Rough figures, taken from calculations and perturbed at random.

The table lists the approximate HSE06 with spin–orbit coupling shift of the electron barrier for a-Ti$_{0.50}$Si$_{0.50}$/Si contact sample 4 with C at interstitial site 2 of the amorphous film (1-fold coordinated by titanium) as about 0.43 eV.
The table lists the approximate r2SCAN (Ansatz, unrelaxed, k points: 4) shift of the electron barrier for the arsenic impurity occupying silicon site 4 in plane 4, surrounded by 4 Si, at an amorphous Ti$_{0.50}$Si$_{0.50}$ contact on silicon (sample 26) as about -0.36 eV.
Note on a-Ti$_{0.50}$Si$_{0.50}$/Si contact sample #10 with Si-site Sn in the film (site #1, neighbors 1 × Ti, 3 × Si): shift of the electron barrier with approximate HSE06 with spin–orbit coupling is -0.09 eV.
Based on approximate r2SCAN (VASP, relaxed, force limit: 0.01), the shift of the electron barrier for the gallium impurity occupying silicon site 1 in plane 3, surrounded by 4 Si, at an amorphous Zr$_{0.50}$Si$_{0.50}$ contact on silicon (sample 3) is estimated at about 0.31 eV.
In the case of Sn substituting for Si in atomic layer 1 (site 2, coordinated by 1 Ti, 2 Ge and 2 Si) in sample 2 of an amorphous Ti$_{0.33}$(Si,Ge)0.67 contact on Si$_{0.5}$Ge$_{0.5}$, the shift of the electron barrier from approximate r2SCAN (Ansatz, unrelaxed, k points: 2, spin orbit: False) is about 0.1 eV.
For a-Ti$_{0.33}$Si$_{0.67}$/Si contact sample #3 with Si-site B in the film (site #3, neighbors 2 × Ti, 4 × Si), approximate r2SCAN (Ansatz, on VASP's structure) gives the shift of the electron barrier as about 0.1 eV.
Within the approximate r2SCAN (VASP, relaxed, k points: 4) approximation, the shift of the electron barrier for Al substituting for Ge in plane 5 (site 3, 3 Ge and 1 Si neighbors) at the a-Ti$_{0.50}$(Si,Ge)0.50/Si$_{0.5}$Ge$_{0.5}$ interface, sample 9 takes the value 0.8 eV.
System: Se for Ge in plane 1 (site 3, with 1 Ti, 2 Ge and 1 Si as neighbours) at a contact of amorphous Ti0.33(Si,Ge)0.67 on Si0.5Ge0.5, sample 2; functional: approximate HSE06 (VASP, unrelaxed); shift of the electron barrier: about -0.8 eV.
Note that the approximate HSE06 (VASP, unrelaxed, k points: 2) shift of the electron barrier for a-Ti$_{0.50}$Si$_{0.50}$/Si contact sample #4 with Si-site P in the film (site #1, neighbors 1 × Ti, 3 × Si) is -0.2 eV.
With exchange and correlation described by approximate r2SCAN (VASP, relaxed, spin orbit: False), the shift of the electron barrier for a-Ti$_{0.33}$Si$_{0.67}$/Si contact sample #3 with Si-site Sb in the film (site #2, neighbors 3 × Ti, 2 × Si) is about 0.08 eV.
Within approximate r2SCAN (VASP, relaxed), the shift of the electron barrier for B substituting for Si in the amorphous Ti$_{0.33}$(Si,Ge)0.67 film of a contact to Si$_{0.5}$Ge$_{0.5}$ (sample 2, site 10, 6 Ti and 3 Si neighbors) comes to -0.1 eV.
Based on approximate HSE06 with spin–orbit coupling, the shift of the electron barrier for B for Si in plane 2 (site 5, with 4 Si as neighbours) at a contact of amorphous Ti0.50Si0.50 on Si, wide sample 6 is estimated at about 0.23 eV.
The approximate r2SCAN (VASP, relaxed) functional places the shift of the electron barrier for the gallium impurity occupying silicon site 1 in plane 2, surrounded by 4 Si, at an amorphous Zr$_{0.50}$Si$_{0.50}$ contact on silicon (sample 1) at about 0.05 eV.
The shift of the electron barrier obtained with approximate HSE06 with spin–orbit coupling for S substituting for Ge in plane 4 (site 3, 1 Ge and 3 Si neighbors) at the a-Ti$_{0.33}$(Si,Ge)0.67/Si$_{0.5}$Ge$_{0.5}$ interface, sample 4 is -0.29 eV.
What does approximate HSE06 with spin–orbit coupling give for the shift of the electron barrier of P at film void site 1 (neighbors Ti ×3, Si ×3) in a-Ti$_{0.50}$Si$_{0.50}$/Si contact stack sample #23? about 0.0 eV.
For B for Si in the film (site 1, with 3 Hf and 2 Si as neighbours) at a contact of amorphous Hf0.50Si0.50 on Si, sample 3, the approximate r2SCAN (VASP, unrelaxed, k points: 4, spin orbit: False) shift of the electron barrier is -0.07 eV.
Approximate HSE06 with spin–orbit coupling predicts the shift of the electron barrier for Si-site Ga at the junction of amorphous Ti$_{0.62}$(Si,Ge)0.38 with Si$_{0.5}$Ge$_{0.5}$ (sample no. 1, layer 3, site no. 1, local environment: 2 Ge, 2 Si) to be about 0.49 eV.
